Estimated by a model fitted to DFT

formula & space group & case & method & remark & result \\
\hline
monoclinic HfO2 & - & one O atom in an interstitial position in the first coordination shell of In occupying one Hf site & ML-HSE06 & - & charge-conserving binding energy for In_Hf(-1) + O_i(0) → In_Hf–O_i(-1) 0.18 eV \\
4H-SiC & - & Cu on Si's site next to In on Si's site & estimated HSE06 & - & complex binding energy, Cu_Si(-3) + In_Si(-1) → Cu_Si–In_Si(-4) -1.28 eV \\
silicon & - & 1NN complex of an interstitial Li atom with the O-on-Si substitution & ML-predicted HSE06 & - & energy gain upon O_Si(-1) + Li_i(+1) + e⁻ → O_Si–Li_i(-1) 1.47 eV \\
rutile TiO2 & - & 1NN complex of substitutional C on the O site with an interstitial Be atom & surrogate HSE06 & - & charge-conserving binding energy for C_O(+4) + Be_i(+2) → C_O–Be_i(+6) 0.01 eV \\
theta-Al2O3 & - & Li on Al's site next to interstitial Cl & ML-estimated HSE06 & shallow levels aren't counted & transition level for 0/-1 relative to the VBM 1.66 eV \\
α-quartz GeO2 & - & nearest-neighbour pair of Mg on the Ge sublattice and Ga occupying one Ge site & ML-HSE06 & - & binding energy of the pair in charge state -1 0.81 eV \\
monoclinic ZrO2 & P21/c & C on O's site next to C on Zr's site & surrogate HSE06 & shallow levels aren't counted & transition level below conduction band (-2/-4) 0.46 eV \\
cubic GaAs & - & single As vacancy as a nearest neighbour of Cl at a site normally held by As & estimated HSE06 & shallow levels aren't counted & transition level above valence band (0/-1) 1.25 eV \\
wurtzite AlN & - & C_N-Ni_i complex & ML-predicted HSE06 & - & energy gain upon C_N(-1) + Ni_i(0) → C_N–Ni_i(-1) 0.48 eV \\
La2O3 & P-3m1 & vacancy-assisted Te on O sites (with V_O) in the -2 charge state, hexagonal & estimated r2SCAN & - & hopping barrier for long-range diffusion 3.14 eV \\
rock-salt MgO & - & one Cr atom in an interstitial position paired with substitutional Sb on the Mg site at nearest-neighbour distance & ML-HSE06 & shallow levels aren't counted & -1/-2 ionization level above the VBM 6.46 eV \\
beta-Ga2O3 & C2/m & Ti on Ga's site next to interstitial vanadium (V, which isn't a vacancy) & ML-HSE06 & - & association energy for Ti_Ga¹⁺ + vanadiumᵢ²⁺ → (Ti_Ga–vanadiumᵢ)³⁺ (isolated defects minus complex) -0.82 eV \\
litharge-type SnO & - & C(i) in the 0 charge state & surrogate r2SCAN & - & diffusion barrier 1.23 eV \\
2H-WSe2 & - & Re on W's site next to Ti on W's site & ML-HSE06 & - & energy released by the reaction Re_W(+1) + Ti_W(-1) → Re_W–Ti_W(0) 0.44 eV \\
wurtzite GaN & P63mc & Lu atom occupying a Ga site paired with a P atom occupying a N site & estimated HSE06 & - & Fermi-level-dependent binding energy at mid-gap -0.41 eV \\
bixbyite In2O3 & - & interstitial C atom as a nearest neighbour of a vacant O site & estimated HSE06 & shallow levels aren't counted & +2/0 thermodynamic level (from VBM) 2.4 eV \\